Learned estimates of DFT results (not first-principles results)

Calculations on LiPSe₂(01-12) (R-3) (from the bulk band edges) with ML-HSE yield an ionization potential of 5.91 eV.
Calculations on the (110) surface of Sr2NiMoO6 (Fm-3m) (from the bulk band edges) with ML-r²SCAN yield an ionization potential of 6.33 eV.
With ML-r²SCAN+U, we obtain for the (100) surface of Sr2CoI6 (P21/c) (from the bulk band edges) an ionization potential of 6.55 eV.
With ML-HSE, we obtain for double perovskite Sr₂CdWO₆(1 1 -1) (P2₁/c) (from the bulk band edges) an ionization potential of 6.36 eV.
With ML-HSE, we obtain for TlBi₂O₄Cl(1 0 0) (P2₁2₁2₁) (from the bulk band edges) an ionization potential of 7.24 eV.
Calculations on Mg₂CH(0001) (R-3m) (from the bulk band edges) with ML-HSE yield an ionization potential of 4.02 eV.
With ML-r²SCAN, we obtain for BGGS(10-11) (P3) (from the bulk band edges) an ionization potential of 6.35 eV.
With ML-r²SCAN, we obtain for the (21-1) surface of Na2CrZn2O4F6·2H2O (P21/c) (from the bulk band edges) an ionization potential of 7.11 eV.